Machine-learning estimates, not calculations

| crystal | theory | ideal work of separation (W_sep) [J m⁻²] |
|---|---|---|
| Zr(10-10) covered by Nb3Te(100) | estimated r²SCAN+rVV10 | 4.2 |
| Si(111) covered by GdNbO4(110) | estimated r²SCAN+rVV10 | 1.6 |